(310) cubic Te10Ir2OsO3 surface (space group Pm-3n) | ML-r2SCAN+rVV10 | γ_surf: 0.6 J m⁻²